Machine-learning estimates, not calculations

Cu3Al (021) [Pmmn]/TaNi3 (001) [Pmmn] | ML-r2SCAN+rVV10 | work of separation 4.37 J/m²
cobalt aluminide (110) [Pm-3m]/strontium metaniobate (010) [P21/c] | ML-r2SCAN+rVV10 (remark: this method failed a lab check: work of separation) | work of separation 1.22 J/m²
scandium monoselenide (100) [Fm-3m]/CoGa3 (100) [P42/mnm] | ML-r2SCAN+rVV10 | work of separation 1.39 J/m²
Ti3B4 (001) [Immm]/germanium (110) [Fd-3m] | ML-r2SCAN+rVV10 (remark: this method failed a lab check: work of separation) | work of separation 2.93 J/m²
TaIr3 (100) [Pm-3m]/lanthanum tantalate (100) [P21/c] | ML-r2SCAN+rVV10 (remark: this method failed a lab check: work of separation) | work of separation 1.98 J/m²
calcium titanate (010) [Pnma]/lanthanum aluminate (01-12) [R-3c] | ML-r2SCAN+rVV10 | work of separation 2.22 J/m²
PtCoO2 (01-12) [R-3m]/TbZn (100) [Pm-3m] | ML-r2SCAN+rVV10 | work of separation 3.98 J/m²
P-421m BaS3(100) on Fddd RuAl2(001) | ML-r2SCAN+rVV10 | work of separation 1.56 J/m²
cerium (001)/M′-fergusonite-type yttrium tantalate (010) interface | ML-r2SCAN+rVV10 (remark: this method failed a lab check: a work of adhesion's change between two substrates) | work of separation 1.4 J/m²
vanadium (110)/monazite-type lanthanum phosphate (001) interface | ML-r2SCAN+rVV10 (remark: this method failed a lab check: a work of adhesion's change between two substrates) | work of separation 1.36 J/m²
MgAu (111) [Pm-3m]/Ti2AlC (0001) [P63/mmc] | ML-r2SCAN+rVV10 | work of separation 3.23 J/m²
Sc5Si3 (10-10) [P63/mcm]/tungsten mononitride (10-10) [P-6m2] | ML-r2SCAN+rVV10 | work of separation 2.96 J/m²